# Predictions of a model fitted to DFT for possibly hypothetical materials (not calculations)

formula	symmetry	system	functional	unrelaxed formation energy E_f [eV]
La3Ga5GeO14	P321	neutral Ga vacancy, Ga-rich	ML-r²SCAN	10
Sr₄Nb₂O₉	P1, No. 1	neutral vacant oxygen site (VO), O-rich limit	ML-r²SCAN	6
Fe2Co29Ir18Pt8	I4mm	neutral Co vacancy, Co-rich	ML-r²SCAN	1.2
Sc₂TiRh₅C₂	P4/mbm, No. 127	neutral vacant rhodium site (VRh), Rh-rich limit	ML-r²SCAN	2.3
V₂S	P4/nmm, No. 129	neutral vacant vanadium site (Va_V), V-rich limit	ML-r2SCAN+rVV10	1.3
SrNiIrSn₂	P4/nmm, No. 129	neutral vacant strontium site (VSr), Sr-rich limit	ML-r²SCAN	3.7
Zn₄InFeO₇	P6₃/mmc, No. 194	neutral vacant oxygen site (VO), O-rich limit	ML-r²SCAN	4.4
MAX-phase V₂CGa	-	neutral vacant vanadium site (Va_V), V-rich limit	ML-r²SCAN	3.6
Sr2Sn	Pnma	neutral Sr vacancy, Sr-rich	ML-r²SCAN	2.8
MgSnSe₂	I4̄2d, No. 122	neutral vacant selenium site (VSe), Se-rich limit	ML-r²SCAN	3.6
CaNb₄O₁₁	P6₃22, No. 182	neutral vacant oxygen site (VO), O-rich limit	ML-r²SCAN	5
NiGe	C2/m, No. 12	neutral vacant nickel site (VNi), Ni-rich limit	ML-r²SCAN	1.0
ordered Al₀.₈₇₅In₀.₁₂₅N	Cm, No. 8	neutral vacant indium site (VIn), In-rich limit	ML-r²SCAN	7
Cr5Si	Cmmm	neutral Si vacancy, Si-rich	ML-r²SCAN	3.6
Cu₂GaPuO₄	P3̄m1, No. 164	neutral vacant gallium site (VGa), Ga-rich limit	ML-r²SCAN	6
neodymium gallium garnet (Nd₃Ga₅O₁₂)	-	neutral vacant neodymium site (VNd), Nd-rich limit	ML-r²SCAN	16